- YV2CuIrPdO10 (space group C2/c, no. 15): ML-r2SCAN shifted to the HSE06 gap refractive index at 589 nm 2.87
- Ba2GeO4 (space group Pnma), interstitial Ba, in the growth that favours it most: ML-r2SCAN with HSE06 band edges (remark: further charges may be stable) formation energy with Fermi level at valence band top (charge +2) -2.53 eV
- Cs2NiO4 (space group C2/m): ML-r2SCAN+U distance to the next valence band of its spin 0.014 eV
- Ca3Ni2Cu2P4 (space group P-3m1, no. 164): ML-r²SCAN cohesive energy 4.25 eV/atom